# Surrogate-model predictions

According to ML-r2SCAN+rVV10, orthorhombic KAgPdBr6 [Cmc2_1] has a hole mass of 2.32 m_e.